{"compound": "Ta2NbC3", "space_group": "C2/m", "system": "(131) surface", "method": "ML-r2SCAN", "electron work function [eV]": 3.6}
{"compound": "SiGe (Ge fraction 0.03125)/Ni heterojunction, strained to Si₀.₇₅Ge₀.₂₅ (001)", "method": "ML-HSE06 + SOC", "remark": "this method failed a lab check", "conduction band discontinuity ΔEc (positive if higher in the second layer) [eV]": 0.4}
{"compound": "BaPd5P2", "space_group": "Immm", "system": "Ba and P on each other's sites, charge: 0", "method": "ML-r2SCAN", "energy cost of swapping two nearby atoms [eV]": 3.9}
{"compound": "ZnAgSeF", "space_group": "P4/nmm", "system": "Zn vacancy, in the growth that favours it most", "method": "ML-r2SCAN with HSE06 band edges", "remark": "further charges may be stable", "defect formation energy at mid-gap [eV]": 0.6}
{"compound": "MoInB₂F₈", "space_group": "No. 147", "method": "ML-r2SCAN", "hole effective mass mh* [m_0]": 6}
{"compound": "MnTe(101̄0) [P6₃/mmc] contacted by PtGe₂(110) [Pnnm]", "method": "ML-r2SCAN+rVV10 with HSE06 band edges", "remark": "this method failed a lab check", "ΦBn [eV]": 0.8}
{"compound": "Tl₂CdC₂O₆", "space_group": "No. 148", "method": "ML-HSE06", "estimated E_gap [eV]": 4.2}
{"compound": "Hf₂Ge", "space_group": "No. 140", "system": "(001) face", "method": "ML-PBEsol", "E_surf [J/m2]": 2.3}
{"compound": "C₁₁H₁₅N₃O₅", "space_group": "No. 2", "method": "ML-r2SCAN+rVV10", "estimated E_gap [eV]": 2.9}
{"compound": "melt-quenched amorphous Si₁₅.₇La₁₄.₃Ta₄.₉O₆₅.₁", "method": "ML-r2SCAN", "remark": "a learned potential made the glass", "E_form [eV per atom]": -3.3}
{"compound": "FeGe2Ag", "space_group": "Cmcm", "system": "(010) surface", "method": "ML-r2SCAN", "electron work function [eV]": 4.4}
{"compound": "CrGaBeSe₄", "space_group": "No. 74", "method": "ML-HSE06", "estimated E_gap [eV]": 1.2}
{"compound": "MnCo2Ga4", "space_group": "R-3m", "system": "(10-17) surface", "method": "ML-r2SCAN", "electron work function [eV]": 4.6}
{"compound": "β-Al₀.₂₅In₀.₅Ga₁.₂₅O₃/β-Al₀.₇₅In₀.₅Ga₀.₇₅O₃ heterojunction, strained to β-Al₁.₂₅In₀.₅Ga₀.₂₅O₃ (010)", "method": "an ML model of a dielectric-dependent hybrid + SOC", "remark": "this method failed a lab check", "valence band discontinuity ΔEv (positive if higher in the first layer) [eV]": 0.1}
{"compound": "BiInF₆", "space_group": "No. 148", "system": "(101̄1) face", "method": "ML-r2SCAN+rVV10", "IP [eV]": 7.9}
{"compound": "Fm-3m NaBr(110) on Pmn21 Cu2ZnSiS4(010)", "method": "ML-r2SCAN+rVV10", "remark": "this method failed a lab check", "ideal work of separation (W_sep) [J/m2]": 0.4}